Y2MnMo3O13 in P2/m | ML-r2SCAN | κL (avg., isotopically pure, 300 K, r2SCAN-BTE) 1.80 W/(m·K)
MgZn2Ga6Ge3P12 in P21/m | ML-r2SCAN | κL (avg., isotopically pure, 300 K, r2SCAN-BTE) 27.9 W/(m·K)